ML estimates for real and hypothetical materials (not simulated directly)

Within ML-DFT-r2SCAN, Hf6CoAl2 in P-62m is found to have a plasma frequency along the direction where it is lowest of 2.19 eV.
Within ML-r²SCAN+rVV10, Y6SnAs2Te3 in C2/m is found to have a plasma frequency along the direction where it is lowest of 3.09 eV.
Tb3MgAlZnRu2 in P-42m was studied in ML-DFT-r2SCAN, where its plasma frequency along the direction where it is lowest equals 2.76 eV.
ScTa2Zn18Cu15 in P63/m was studied in ML-DFT-r2SCAN, where its plasma frequency along the direction where it is lowest equals 2.86 eV.
Cu2PbAlS4 in I-42m was studied in ML-DFT-r2SCAN, where its plasma frequency along the direction where it is lowest equals 1.16 eV.
Within ML-DFT-r2SCAN, InTi2N3 in Immm is found to have a plasma frequency along the direction where it is lowest of 2.08 eV.
Within ML-DFT-r2SCAN, NiSbNb in Amm2 is found to have a plasma frequency along the direction where it is lowest of 2.00 eV.
LaMgPt5Ag2 in P4/mmm was studied in ML-DFT-r2SCAN, where its plasma frequency along the direction where it is lowest equals 3.70 eV.
FeSb2Ag9 in P4/mmm was studied in ML-DFT-r2SCAN, where its plasma frequency along the direction where it is lowest equals 3.96 eV.
La8Ti3Ga3Ni2Ag in Pmm2 was studied in ML-DFT-r2SCAN, where its plasma frequency along the direction where it is lowest equals 1.17 eV.
Within ML-DFT-r2SCAN, BaTiAu4 in C2/m is found to have a plasma frequency along the direction where it is lowest of 1.99 eV.
LaAuSnGa2 in P4/nmm was studied in ML-DFT-r2SCAN, where its plasma frequency along the direction where it is lowest equals 2.31 eV.
ScMnPdPt in Pmmm was studied in ML-DFT-r2SCAN, where its plasma frequency along the direction where it is lowest equals 3.88 eV.
Ba4Si3Ir5 in P-6m2 was studied in ML-DFT-r2SCAN, where its plasma frequency along the direction where it is lowest equals 0.85 eV.
Zr3Ni2Fe4 in P-62m was studied in ML-DFT-r2SCAN, where its plasma frequency along the direction where it is lowest equals 2.18 eV.
Within ML-DFT-r2SCAN, ZnCu2P2Au in Pmc21 is found to have a plasma frequency along the direction where it is lowest of 2.31 eV.